Neural-network predictions for materials that may not exist

We ran ML-r²SCAN on orthorhombic InLiF$_4$ (Pbcn) and found that its hole mass is 8.8 m_e.